Pr<sub>2</sub>Ni<sub>4</sub>PoSe<sub>3</sub> (P-4m2)
functional: ML-DFT (r2SCAN)
wavelength (dip in reflectance): 448 nm

Zr<sub>3</sub>Co<sub>2</sub>Sn<sub>3</sub> (P-62m)
functional: ML-DFT (r2SCAN)
wavelength (dip in reflectance): 472 nm

Y4SiSn3Pd6 (Pmm2)
functional: ML-DFT (r2SCAN)
wavelength (dip in reflectance): 518 nm

Co<sub>2</sub>WGa (P4/mmm)
functional: ML-DFT (r2SCAN)
wavelength (dip in reflectance): 463 nm

Fe<sub>11</sub>Si<sub>7</sub>Ni<sub>12</sub>Ru<sub>7</sub> (R-3c)
functional: ML-DFT (r2SCAN)
wavelength (dip in reflectance): 535 nm

Sc4WZn3 (P4/mmm)
functional: ML-DFT (r2SCAN)
wavelength (dip in reflectance): 509 nm

LaMnH9 (P63/mmc)
functional: ML-DFT (r2SCAN)
wavelength (dip in reflectance): 517 nm

Sc<sub>3</sub>YGa<sub>4</sub> (P4/mmm)
functional: ML-DFT (r2SCAN)
wavelength (dip in reflectance): 496 nm

Mn<sub>3</sub>TaN<sub>4</sub> (Cmmm)
functional: ML-DFT (r2SCAN)
wavelength (dip in reflectance): 498 nm

Sr2ZnFe45NiGe3C (C2)
functional: ML-DFT (r2SCAN)
wavelength (dip in reflectance): 464 nm

KY<sub>2</sub>Ti<sub>2</sub>O<sub>5</sub>Re<sub>2</sub> (P4/mmm)
functional: ML-DFT (r2SCAN)
wavelength (dip in reflectance): 490 nm

Ba6AgNa5 (Immm)
functional: ML-DFT (r2SCAN)
wavelength (dip in reflectance): 461 nm

MnNiAuZn (F-43m)
functional: ML-DFT (r2SCAN)
wavelength (dip in reflectance): 498 nm

Sr<sub>14</sub>Y<sub>7</sub>In<sub>28</sub>Ag<sub>7</sub>Ir<sub>2</sub>Pd (I4/mmm)
functional: ML-DFT (r2SCAN)
wavelength (dip in reflectance): 483 nm

V6FeP (Pm-3)
functional: ML-DFT (r2SCAN)
wavelength (dip in reflectance): 430 nm

CaZn<sub>2</sub>SiAl (I-4m2)
functional: ML-DFT (r2SCAN)
wavelength (dip in reflectance): 558 nm